Formula, Symmetry, System, Method, Result
1L-Bi2Se3/Co (10-10), -, -, ML-r²SCAN+rVV10, unrelaxed separation energy per unit area 3.24 J m⁻²
Sr2Nb4O7, I4/mmm, (116) surface, ML-r²SCAN, E_vac − EF 2.76 eV
PuHgBi2, "P4/mmm, no. 123", -, ML-r²SCAN, compression modulus 53 GPa
Cs3Ca2NpTe3Se3, "C2/m, no. 12", -, ML-HSE, estimated band-gap energy 0.97 eV
Mg2CoPd9, "P4/mmm, no. 123", -, ML-GGA-PBEsol, compression modulus 169 GPa
Rb2S3 (110) (Cmc21) grown on SrZnF4 (001) (I41/a), -, -, ML-r²SCAN+rVV10 with HSE06 band edges, valence band offset ΔEv (positive if lower in the substrate) 5.09 eV
MgEr deposited on GaP (001), -, -, ML-r²SCAN, interface energy E_int -1.73 J m⁻²
CaLa2Zn3Ru2O12, "R-3m, no. 166", -, ML-r²SCAN, CBM effective mass 3.5 m₀